# A fitted model's guesses for known or invented materials (not first-principles results)

When Sr4Cu7AgSe8 in P222 is calculated with ML-r2SCAN meta-GGA, the hole eff. mass is 0.9 m₀.

We ran ML-r2SCAN meta-GGA on Rb₂W₃O₈F₄ in C2, No. 5 and found that its bulk elastic modulus is 34 GPa.

We ran ML-r2SCAN+rVV10 on cubic ZnS(110) on top of Bi(011̄2) (remark: this method failed a lab check) and found that its separation work is 0.4 J/m^2.

When hafnium pyrovanadate in C2/c, No. 15 is calculated with ML-r2SCAN meta-GGA, the estimated band-gap energy is 3.0 eV.

When zinc orthotellurate in R3̄, No. 148 is calculated with ML-r2SCAN+rVV10 (remark: without LO-TO splitting), the highest phonon wavenumber at q = 0 (without LO–TO splitting) is 742 cm-1.

When yttrium lead telluride (Y₂PbTe) in R3̄m, No. 166 is calculated with ML-r2SCAN+rVV10, the rigidity modulus is 34 GPa.

When In₈Fe₈Co₇Si₈Pt in C2/m, No. 12 is calculated with ML-r2SCAN meta-GGA, the unscreened plasma frequency is 2.1 eV.

We ran ML-r2SCAN+rVV10 on Cd₄TeSe₂S in I4̄2m, No. 121 (300 K) and found that its isotopically pure lattice thermal conductivity is 4 W m-1 K-1.

When cobalt hopping between interstitial positions in cobalt blue (CoAl₂O₄) (ion charge: 2, path: the easiest) is calculated with ML-r2SCAN on a learned potential's paths, the Em is 0.7 eV.

We ran ML-r2SCAN meta-GGA on the (0001) surface of Ba3Ti2Nb2O12 in R3m and found that its VBM depth below vacuum is 5.3 eV.

We ran ML-r2SCAN meta-GGA on tin in gold at 700 K and found that its Gibbs energy of GB segregation is -0.3 eV.

We ran ML-r2SCAN+rVV10 on ML GeS on a VSe₂ electrode and found that its work of separation without relaxation is 0.3 J/m^2.

We ran ML-r2SCAN and r2SCAN+rVV10 on ZnSnP2 in I-42d and found that its ε∞ is 10.

We ran ML-r2SCAN+rVV10 on BL ScSe₃ (remark: this method failed a lab check) and found that its interfacial work of separation is 0.38 J/m^2.

We ran ML-r2SCAN meta-GGA on a TiTl₈Si₈O₂₂(112̄1) slab in P6₃/m, No. 176 and found that its VBM depth below vacuum is 5.6 eV.

When ZnMoSiN₄ in P1̄, No. 2 is calculated with ML-r2SCAN meta-GGA, the estimated band-gap energy is 1.6 eV.

When melt-quenched amorphous FeNiTa (atomic ratio Fe:Ni:Ta = 66:19:15) is calculated with ML-r2SCAN meta-GGA (remark: a learned potential made the glass), the mass density ρm is 9.9 g/cm³.

We ran ML-r2SCAN meta-GGA on the (111) facet of strontium platinum oxide (Sr₃Pt₂O₇) in Cmc2₁, No. 36 and found that its γ_surf is 1.2 J/m^2.

When glassy Si–Al–In–O (23.3 at.% Si, 6.4 at.% Al, 5.7 at.% In and 64.7 at.% O) is calculated with ML-r2SCAN meta-GGA (remark: a learned potential made the glass), the static dielectric constant ε0 is 5.8.

When strontium molybdenum oxide (Sr₃MoO₆) in R3̄, No. 148 is calculated with ML-r2SCAN meta-GGA (remark: without LO-TO splitting), the highest phonon wavenumber at q = 0 (without LO–TO splitting) is 752 cm-1.

When Pb(001) bonded to RhSi(110) (FeSi type) is calculated with ML-r2SCAN+rVV10 (remark: this method failed a lab check), the ideal work of separation (W_sep) is 1.3 J/m^2.

We ran ML-RPBE on the (311) surface of MnPt5Si in Fm-3m and found that its OOH adsorption energy (RPBE) is 3.2 eV.

When melt-quenched amorphous TiSi (atomic ratio Ti:Si = 62:38) is calculated with ML-r2SCAN+rVV10 (remark: a learned potential made the glass), the mass density ρm is 4.3 g/cm³.

When In and Ni on each other's sites in TlIn3Ni8Te6Se2 in Cm (charge: 0) is calculated with ML-r2SCAN meta-GGA, the close anti-site pair energy is 1.7 eV.